Rough figures, taken from calculations and perturbed at random.

Result for an interfacial Se_Ge or Se_Si defect in the Si0.5Ge0.5/Si(110) heterostructure (0.6×10¹⁴ per cm²) (remark: the alloy is an ordered stand-in), approximate r2SCAN level, segregation energy (from the interior of Si): 0.00 eV.
With exchange and correlation described by approximate PBE0, the transition level above valence band (-3/-4) for Be on B's site next to a vacancy of B in h-BN (P63/mmc) (remark: Be_B–v_B(-3) may not be converged; Be_B–v_B(-4) may not be converged; Be_B–v_B can rearrange into a lower defect) is 5.21 eV.
The table lists the approximate r²SCAN+rVV10 with HSE06 band edges valence offset (film less substrate) for the X1-La2SiO5(010)/orthorhombic BaZnF4(010) heterojunction as about 2.30 eV.
The hole barrier from the lower sheet into the upper obtained with approximate r²SCAN+rVV10 with HSE06 band edges for 1L-YOI/1L-MoTeSe (remark: this method failed a lab check: barrier for holes) is about 1.17 eV.
We report the approximate r2SCAN energy relative to the main interface site (in place of Si, in the interior of Si) for an interfacial Zn_Ge or Zn_Si defect in the Si0.75Ge0.25/Si(110) heterostructure (1.19×10¹⁴ per cm²) (remark: the alloy is an ordered stand-in) as 0.2 eV.
The table lists the approximate HSE06 binding energy (positive if they attract) (between neutral defects) for Al on Ga's site next to F on O's site in InGaZnO4 (P2/m, an ordered alloy) as about -0.30 eV.
The short answer is that the approximate r²SCAN with HSE06 band edges hole barrier for crystalline Ag3Ni on amorphous ZrO2 (remark: a learned potential made the glass; doubtful) is 3.60 eV.
The table lists the approximate r²SCAN+rVV10 work of separation for Ag(111) on Al2O3(0001) (corundum structure) (remark: this method failed a lab check: a work of adhesion's change between two substrates) as about 1.51 J/m².
Checked the approximate HSE06 segregation energy (from the interior of In0.5Ga0.5As) for Mg substituting for Al, Ga or In at the In0.5Al0.5As/In0.5Ga0.5As(001) interface (1.44×10¹⁴ per cm²) and got 0.01 eV.
According to approximate r2SCAN, the energy relative to the main interface site (in place of Si, in the interior of Si0.25Ge0.75) for substitutional Bi on Ge or Si sites at the Ge/Si0.25Ge0.75(001) interface (1.59×10¹⁴ per cm²) (remark: the alloy is an ordered stand-in) equals 0.0 eV.
[approximate HSE06] The binding energy (positive if they attract) (between neutral defects) for the Sn-B pair (SnGa–BGa) in GaN is -0.3 eV.
The approximate r2SCAN prediction for the segregation energy at the deepest site of manganese in titanium at 400 K is about 0.02 eV.
The approximate HSE06 prediction for the metastable transition level below conduction band (-1/-2) of La on Hf's site next to Mg on Hf's site in HfO2 (Pca21) is 4.63 eV.
The approximate r2SCAN free energy of segregation to grain boundaries for copper in rhodium at 400 K is about -0.33 eV.
We consider the Si-Cd pair (SiGa–CdGa) in GaN, for which the approximate HSE06 binding energy (positive if they attract) (Cd_Ga(0) + Si_Ga(+1) → Cd_Ga–Si_Ga(+1)) is about 0.6 eV.
